Surrogate-model predictions

We ran estimated r2SCAN+rVV10 on KYS2 (0001)/YPO4 (100) and found that its work of separation is 0.26 J/m^2. When R-3m As(0001) on Pmc21 AlInN2(010) [wurtzite (10-10)] is calculated with estimated r2SCAN+rVV10 (remark: this method failed a lab check: work of separation), the work of separation is 1.02 J/m^2. When YAg (110)/GeS (001) is calculated with estimated r2SCAN+rVV10 (remark: this method failed a lab check: work of separation), the work of separation is 1.71 J/m^2. When Pm-3m TbZn(100) on C2/m Hf2Te(001) is calculated with estimated r2SCAN+rVV10, the work of separation is 1.99 J/m^2. When Mg (10-10)/ThIr5 (10-10) is calculated with estimated r2SCAN+rVV10, the work of separation is 3.57 J/m^2. We ran estimated r2SCAN+rVV10 on P21 Te2O5(001) on Immm Na2PtO2(011) and found that its work of separation is 0.92 J/m^2. When LiCoO2 (10-14)/ZnTe (100) is calculated with estimated r2SCAN+rVV10, the work of separation is 0.54 J/m^2. When NbGa3 (112)/ErMg (110) is calculated with estimated r2SCAN+rVV10, the work of separation is 2.63 J/m^2.